Within ML-DFT (r2SCAN), the (001) surface of Pt2AlO6 (platinum aluminum oxide) in P42/mnm is found to have an E_vac − EF of 6.23 eV.
Within ML-DFT (PBEsol), TiRuP (titanium ruthenium phosphide) in Pnma is found to have an electron-phonon resistivity at 300 K of 131 μΩ cm.
MgZnIn3SbS8 in R3m was studied in ML-hybrid DFT (HSE06), where its predicted bandgap equals 0.84 eV.
ScNi2Ge2 (scandium nickel germanide) in I4/mmm was studied in ML-DFT (r2SCAN), where its electron-phonon resistivity at 300 K equals 22.7 μΩ cm.
lead iodide monolayer supported on vanadium ditelluride was studied in ML-r2SCAN+rVV10 with HSE06 band edges (remark: this method failed a lab check), where its Schottky barrier Φn equals 0.61 eV.
Fe(110) on SiC(110) (zinc blende structure) was studied in ML-r2SCAN+rVV10 with HSE06 band edges, where its Schottky barrier Φn equals 0.49 eV.
the Hf-Zn-In-Rh compound Hf3ZnInRh in Immm was studied in ML-DFT (r2SCAN), where its bulk elastic modulus equals 130 GPa.
Sr4Be2Si6O17 in Cc was studied in ML-G0W0 with spin-orbit coupling, where its predicted bandgap equals 6.02 eV.